# Estimates from a network trained on simulations for real and hypothetical materials

BaRa2F6 in I4/mmm / ML-r²SCAN / first-moment Debye temperature: 331 K
YSc3(FeO3)4 in R32 / ML-r²SCAN / first-moment Debye temperature: 683 K
Cs2IrF6 in P-3m1 / ML-r²SCAN / first-moment Debye temperature: 415 K
SrLaON in Pca21 / ML-r²SCAN / first-moment Debye temperature: 442 K
Ca3ScIrO6 in R-3c / ML-r²SCAN / first-moment Debye temperature: 623 K
LaMnP2O7 in P-1 / ML-r2SCAN+U / first-moment Debye temperature: 885 K
MnCo7AsP4 in Fm-3m / ML-r²SCAN / first-moment Debye temperature: 479 K
12R-Ba4ZrRu3O12 / ML-r²SCAN / first-moment Debye temperature: 577 K
BaCa2SbN in P4mm / ML-r2SCAN+rVV10 / first-moment Debye temperature: 339 K
ScBi2O4Cl in P4/mmm / ML-r²SCAN / first-moment Debye temperature: 531 K
YGaSe3 in Pnma / ML-r²SCAN / first-moment Debye temperature: 278 K
CsV3O8 in C2/m / ML-r2SCAN+U / first-moment Debye temperature: 745 K
Tb2Co(SO4)2(SeO3)2 in P1 / ML-r2SCAN+U / first-moment Debye temperature: 832 K
LaCu3Sc4O12 in Im-3 / ML-r2SCAN+U / first-moment Debye temperature: 698 K
Li2Se3 in Cmcm / ML-r2SCAN+rVV10 / first-moment Debye temperature: 322 K
Ni2AsPRh2O12 in P-1 / ML-r2SCAN+U / first-moment Debye temperature: 838 K
LaCoC in P21/c / ML-r²SCAN / first-moment Debye temperature: 543 K
Ti3GeO8 in P-43m / ML-r²SCAN / first-moment Debye temperature: 788 K
Sr2MoF8 in C2/m / ML-r2SCAN+U / first-moment Debye temperature: 493 K
LaYCr2O2Ir2 in P4mm / ML-r²SCAN / first-moment Debye temperature: 410 K
YScO2(O2) in Cm / ML-r2SCAN+rVV10 / first-moment Debye temperature: 709 K
CoIr in P4/mmm / ML-r²SCAN / first-moment Debye temperature: 317 K
ZnPtO2 in Pmna / ML-r²SCAN / first-moment Debye temperature: 623 K
VGaHO3 in P-1 / ML-r²SCAN / first-moment Debye temperature: 1085 K